Estimates, from a fitted model

compound | ML-estimated a-axis lattice constant [Å]
Ti4Co2C (Fd-3m, no. 227): 12.0
Eu3Se8Si2Tl2 (I-43d, no. 220): 9.4
KNaTaBiO5 (P4/nmm, no. 129): 5.69
Hg2Sb2O7 (Fd-3m, no. 227): 10.6
Hg4SF6 (P6_3mc, no. 186): 8.7
F-43m In3SbN2: 5.22
Sr2MnZn2P2O2 (I4/mmm, no. 139): 4.00
I41md GeTa: 4.98
SrFAg0.8Bi1.2S3 (P4/nmm, no. 129): 4.14
I4/mmm YIr2.5Al9.5: 8.3
I4mm HoP3Rh: 6.7
Sr2ErSbO6 (Fm-3m, no. 225): 7.5
Pa-3 MnS1.94Te0.06: 6.5
CeCuAs2 (P4/nmm, no. 129): 4.05
Br9PMo4 (P6_3/mmc, no. 194): 9.9
Fe2MnOs4P (I4/mcm, no. 140): 7.1
Gd3MoO6Cl3 (P6_3/m, no. 176): 8.9
I4/mcm Cr5B2P: 5.55
Ca0.5Pb0.5H6C5O4 (R-3, no. 148): 11.0
ErCrTe (F-43m, no. 216): 5.28
TbOsP (P-62m, no. 189): 6.3
NaAl0.08In0.92S2 (I-42d, no. 122): 7.1
Cs2Cd3GeP4 (I4/mmm, no. 139): 6.01
Ba2Ta0.8Nb0.2BiO6 (R-3, no. 148): 5.85
Gd2Al3Ru0.05Ge3 (R-3c, no. 167): 5.87
Fd-3m Bi2YTaO7: 8.1
Ta0.86Sc0.14Al3 (I4/mmm, no. 139): 4.12
Sc0.92V0.08N0.87O0.11 (Fm-3m, no. 225): 5.43
NdSnP4 (P6/mmm, no. 191): 7.1
P4mm Zr0.24Ti0.76PbO3: 3.86
NaCa4(TlN2)3 (Im-3m, no. 229): 6.9
I4/mmm SrAu2.54Ge1.46: 5.04